These calculated values have been blurred a little, so none is exact

## monoclinic HfO₂, Lu_Hf-Zr_Hf pair
approximate hybrid DFT (HSE06) results
transition level above valence band (+1/0): 0.08 eV